Rough figures, taken from calculations and perturbed at random.

Using approximate HSE06+SOC, we find that the n-SBH change for a-Ti0.62(Si,Ge)0.38/Si0.5Ge0.5 (contact sample 1, dopant: B on Ge, plane 2, site 2, NN: 2 Ge, 2 Si) is 0.40 eV.
Approximate r2SCAN puts the charge-state transition level (2+/1+) referenced to the VBM for the Hf–Ca complex (Hf_Al–Ca_Al) in wurtzite AlN at -0.34 eV.
Q: What is the approximate HSE06 charge-state transition level (1+/0) under the CBM for the vacancy–Al complex (V_N–Al_Ga) in wurtzite GaN (P6_3mc)? A: about 0.44 eV.
In the case of P4/nmm ThOSe(001)/P4_2/ncm AuBr(001), the work of separation (WoS) from approximate r2SCAN+rVV10 is 0.3 J/m2.
For the Sb–Al complex (Sb_Sn–Al_Sn) in tetragonal rutile SnO2, the complex binding energy (neutral defects, positive = bound) expected from approximate HSE06 is 2.47 eV.
The short answer is that the approximate r2SCAN E_seg (relative to bulk GaAs) for Se incorporated on the As sublattice at the In0.25Ga0.75As-on-GaAs(001) interface (0.78·10¹⁴ at./cm²) is -0.14 eV.
